## Rb3Na6Ca12Sb10P (space group P21)
ML-r2SCAN+rVV10 results
m<sub>h</sub>* along c: 1.61 m0

## Sc<sub>2</sub>FeCuO<sub>6</sub> (space group Pbam)
ML-r2SCAN+U results
largest atomic magnetic moment: 3.86 Bohr magnetons

## Cr<sub>4</sub>Al<sub>3</sub>FePb<sub>4</sub>Ba<sub>4</sub>O<sub>24</sub> (space group P-43m)
ML-DFT (r2SCAN) results
saturation magnetisation μ_0M_s: 0.007 T

## Al<sub>2</sub>Rh<sub>2</sub>Ru (space group P4/nmm)
ML-DFT (r2SCAN) results
ε″ (interband, 5 eV): 6.45

## ordered Sr<sub>1.2</sub>Ca<sub>0.8</sub>Si (space group Pmna)
ML-DFT (r2SCAN) results
band gap pressure coefficient: -20 meV/GPa

## MnFeCo2Si2 (space group Immm)
ML-DFT (r2SCAN) results
longitudinal wave speed c<sub>L</sub>: 6.82 km/s

## Pt<sub>3</sub>Mg<sub>4</sub>Si (space group Imm2)
ML-DFT (r2SCAN) results
formation energy with SOC: -0.72 eV per atom

## LiGaGeSe4 (space group I-4)
ML-r2SCAN + SOC results
SOC-induced valence-band spin splitting: 3.65 meV